Estimated by a model fitted to DFT

ML-predicted HSE06 hybrid DFT run on In2O3 in Ia-3, vacancy-mediated Te diffusion on the O sublattice, bixbyite, q=0 finished: migration barrier = 3.08 eV
ML-estimated r2SCAN meta-GGA run on TeZn in F-43m, Be hopping between interstitial positions, zinc-blende, q=+2 finished: migration barrier = 0.51 eV
ML-estimated r2SCAN meta-GGA run on AlLaO3 in R-3c, Mn hopping between interstitial positions, rhombohedral, q=+3 finished: migration barrier = 1.51 eV
estimated r2SCAN meta-GGA run on SiC in P63mc, Ti migration by the interstitial mechanism, 4H, charge 0 finished: migration barrier = 2.73 eV
ML-estimated HSE06 hybrid DFT run on Si in Fd-3m, vacancy-mediated Zn diffusion on the Si sublattice, diamond-cubic, q=+2 finished: migration barrier = 1.44 eV
surrogate r2SCAN meta-GGA run on C in Fd-3m, Cl hopping between interstitial positions, diamond-cubic, q=0 finished: migration barrier = 1.89 eV
estimated HSE06 hybrid DFT run on GaP in F-43m, vacancy-mediated C diffusion on the Ga sublattice, zinc-blende, q=-2 finished: migration barrier = 2.98 eV
ML-predicted r2SCAN meta-GGA run on Al2O3 in R-3c, Na migration by the vacancy mechanism, corundum, on Al's site, paired with a vacancy of Al, charge -5 finished: migration barrier = 2.57 eV
surrogate r2SCAN meta-GGA run on SeZn in F-43m, Ge hopping between interstitial positions, zinc-blende, q=0 finished: migration barrier = 0.66 eV
ML-HSE06 hybrid DFT run on GaSb in F-43m, vacancy-mediated Ge diffusion on the Ga sublattice, zinc-blende, q=-1 finished: migration barrier = 1.75 eV
surrogate HSE06 hybrid DFT run on HfO2 in Pca2_1, vacancy-mediated C diffusion on the O sublattice, polar orthorhombic, q=+2 finished: migration barrier = 1.43 eV
surrogate r2SCAN meta-GGA run on GeO2 in P3_121, Sb hopping between interstitial positions, α-quartz, q=+1 finished: migration barrier = 0.92 eV
estimated r2SCAN meta-GGA run on TaC in Fm-3m, F migration by the vacancy mechanism, rock-salt, on C's site, paired with a vacancy of C finished: migration barrier = 3.94 eV
ML-estimated r2SCAN meta-GGA run on BN in F-43m, Pd hopping between interstitial positions, zinc-blende, q=+1 finished: migration barrier = 1.06 eV
surrogate r2SCAN meta-GGA run on CTi in Fm-3m, vacancy-mediated Nb diffusion on the Ti sublattice, rock-salt finished: migration barrier = 5.44 eV
surrogate r2SCAN meta-GGA run on NiSi in Pnma, vacancy-mediated In diffusion on the Si sublattice, orthorhombic finished: migration barrier = 2.02 eV
estimated r2SCAN meta-GGA run on MgO in Fm-3m, vacancy-mediated C diffusion on the Mg sublattice, rock-salt, q=-2 finished: migration barrier = 2.61 eV
ML-r2SCAN meta-GGA run on LiO3Ta in R3c, Pt hopping between interstitial positions, rhombohedral, q=0 finished: migration barrier = 1.22 eV
ML-r2SCAN meta-GGA run on SiGe in F-43m, vanadium migration by the interstitial mechanism, ordered zinc-blende, charge +1 finished: migration barrier = 1.08 eV
surrogate r2SCAN meta-GGA run on InGaZnO4 in P2/m, Ar migration by the interstitial mechanism, ordered crystalline, charge 0 finished: migration barrier = 0.86 eV
ML-estimated r2SCAN meta-GGA run on Si2Ti in Fddd, vacancy-mediated Y diffusion on the Ti sublattice, C54 finished: migration barrier = 4.01 eV
ML-r2SCAN meta-GGA run on Ge in Fd-3m, vacancy-mediated Cu diffusion on the Ge sublattice, diamond-cubic, q=0 finished: migration barrier = 0.77 eV
ML-estimated HSE06 hybrid DFT run on InGaAs2 in P-4m2, Pt migration by the interstitial mechanism, ordered zinc-blende, charge 0 finished: migration barrier = 0.5 eV
ML-r2SCAN meta-GGA run on FOY in R-3m, Si hopping between interstitial positions, rhombohedral, q=-2 finished: migration barrier = 1.62 eV